Approximate values from a learned model for possibly hypothetical materials (not first-principles results).

| compound | symmetry | case | functional | result |
|---|---|---|---|---|
| ruthenium aluminum germanide Ru2AlGe | Fm-3m | (110) face | an ML model of the study of adsorption in HSE06+D4 (starting from r²SCAN's structures) | HSE06-D4 E_ad of H -0.73 eV |
| (001)-oriented AsSe3Tl surface | P21 | - | an ML model of the study of adsorption in HSE06+D4 (starting from r²SCAN+rVV10's structures) | HSE06-D4 E_ad of S 0.53 eV |